# Approximate values from a learned model for possibly hypothetical materials (not first-principles results)

La2AlP3 [C2/c] was studied in ML-DFT-r2SCAN, where its total (electronic + ionic) dielectric constant equals 26.8.
SrBiO3 [P21/c] was studied in ML-DFT-r2SCAN, where its total (electronic + ionic) dielectric constant equals 32.1.
monoclinic Ni3Ti4Sr3Ge2N12 [#4] was studied in ML-r2SCANh, where its total (electronic + ionic) dielectric constant equals 16.4.
Within ML-r2SCANh, orthorhombic W2Lu2O9 [#64] is found to have a total (electronic + ionic) dielectric constant of 8.1.
tetragonal FeCs2F5 [#107] was studied in ML-r2SCAN+U and HSE06, where its total (electronic + ionic) dielectric constant equals 7.0.
α-LiSiON was studied in ML-r2SCAN and r2SCAN+rVV10, where its total (electronic + ionic) dielectric constant equals 6.9.
ZnGaSbSe [I-4c2] was studied in ML-r2SCAN and r2SCAN+rVV10, where its total (electronic + ionic) dielectric constant equals 12.9.
Mg2TeS [I-42d] was studied in ML-r2SCAN and r2SCAN+rVV10, where its total (electronic + ionic) dielectric constant equals 7.1.
rhombohedral MgSnFe2O6 [#148] was studied in ML-DFT-r2SCAN, where its total (electronic + ionic) dielectric constant equals 15.1.
tetragonal GaAu3BaS4 [#142] was studied in ML-DFT-r2SCAN, where its total (electronic + ionic) dielectric constant equals 11.4.
triclinic ReHgTl2Cl8 [#1] was studied in ML-r2SCAN and r2SCAN+rVV10, where its total (electronic + ionic) dielectric constant equals 9.3.
orthorhombic WZn3O6 [#33] was studied in ML-r2SCAN+rVV10, where its total (electronic + ionic) dielectric constant equals 25.9.
Within ML-r2SCAN and PBEsol+U, BiGaY2Se6 [P21] is found to have a total (electronic + ionic) dielectric constant of 19.4.
Lu3Sc3Al2O12 [R-3] was studied in ML-DFT-r2SCAN, where its total (electronic + ionic) dielectric constant equals 15.8.
orthorhombic MoCa3O6 [#64] was studied in ML-DFT-r2SCAN, where its total (electronic + ionic) dielectric constant equals 20.8.
monoclinic TaNdCa2O6 [#4] was studied in ML-DFT-r2SCAN, where its total (electronic + ionic) dielectric constant equals 24.6.